Machine-learning estimates, not calculations

Formula & Method & Remark & Work of separation [J/m²] \\
\hline
monoclinic Ni₃Sn₄(001) on top of tetragonal BaTe₂(101) & surrogate r2SCAN+rVV10 & this method failed a lab check: work of separation & 1.04 \\
rhombohedral double perovskite Ba₂BiSbO₆(112̄0) on top of orthorhombic Zn₂SnO₄(010) [spinel (110)] & surrogate r2SCAN+rVV10 & - & 1.59 \\
LiYF₄(112) (scheelite structure)–Ce(111) interface & surrogate r2SCAN+rVV10 & this method failed a lab check: a work of adhesion's change between two substrates & 0.81 \\
rhombohedral Pt₂Te₃(0001) on top of inverse perovskite Ti₃InN(100) & surrogate r2SCAN+rVV10 & - & 1.67 \\
Nb₂O₅(110) (B-type pentoxide structure)–La(001) interface & surrogate r2SCAN+rVV10 & this method failed a lab check: a work of adhesion's change between two substrates & 2.66 \\
hexagonal BeO(101̄0) on top of tetragonal TlInTe₂(110) & surrogate r2SCAN+rVV10 & - & 0.33 \\
tetragonal CuBSe₂(101) on top of tetragonal Sr₃Ti₂O₇(001) & surrogate r2SCAN+rVV10 & - & 0.65 \\
cubic Y₂Ti₂O₇(110) on top of cubic CsBr(110) & surrogate r2SCAN+rVV10 & - & 0.45 \\
Pm-3n Mo3Si(100) on Pm-3m MgAg(100) & surrogate r2SCAN+rVV10 & - & 2.67 \\
cubic Cu₃Au(110) on top of cubic TmMg(110) & surrogate r2SCAN+rVV10 & - & 3.35 \\
P21/m MoTe2(001) on R-3m RbLuSe2(10-14) & surrogate r2SCAN+rVV10 & this method failed a lab check: work of separation & 0.34 \\
A15 Cr₃Si(100) on top of cubic ZnSe₂(100) & surrogate r2SCAN+rVV10 & this method failed a lab check: work of separation & 3.33 \\